Machine-learning estimates, not calculations

According to estimated HSE06, the nearest-neighbour configuration of a vacancy on the Hf sublattice and the O-on-Hf substitution in polar orthorhombic HfO2 (remark: shallow levels aren't counted) has a thermodynamic charge transition level (-6/-8) from the valence band of 4.71 eV.